* PtRu$_{2}$La$_{5}$ (Cmmm): ML-r2SCAN estimated band gap 0.00 eV
* PtPdLiSb (P4/nmm): ML-r2SCAN estimated band gap 0.00 eV
* Ru$_{4}$Al$_{4}$BeLa$_{6}$I$_{9}$ (P3m1): ML-r2SCAN estimated band gap 0.00 eV
* NbCsTeO$_{6}$ (Imma): ML-r2SCAN estimated band gap 2.93 eV